Estimates, from a fitted model

compound | ML-estimated bulk modulus [GPa]
Al16 Co7 Ti6 | 138
Ti3Si0.28Ge0.72C2 | 179
As1 Tl1 | 49.3
P12 Pd4 Y1 | 125
Cr2Ga2C | 135
Ag1 Cd2 Cl7 Sr1 | 30.5
Dy2Ti2S7 | 87
Co13 Dy1 O30 Ta6 | 173
Rb0.97K0.03 | 2.51
V2S2O9 | 43.8
HgAlAg2 | 92
Ba2 Li1 Mn1 N4 | 75
Co2 La1 (Fd-3m, cubic) | 97
B4 C1 F6 S1 | 9.3
La1 P2 Zr2 | 101
Sr2Zn0.4Cu1.6TeBr2O6 | 56
As1 O8 Sc2 V1 | 170
As1 Cd1 O1 S1 (P4/nmm, tetragonal) | 37.5
Al1 Mg1 Tm1 | 65
F12 Ge1 Ni1 Sn1 Sr1 | 42.6
Ir0.3Co0.7 (P63/mmc) | 240
Ba2 Ge1 O6 Ti1 | 142
B12 Ba1 Fe4 | 181
C2 Ge1 Ni3 | 184
La1 Nd1 O3 | 132
Ba0.92Rh4Sb2.03Sn9.97 (Im-3) | 93
HClO2 | 12.5
Ag0.6435Na0.0065Bi0.45I2 | 15.1
C2 Mo1 Ni1 | 272
Ce1 S4 Si1 | 52
Ag1 H1 | 55
Hg2 S4 Ti1 | 38.6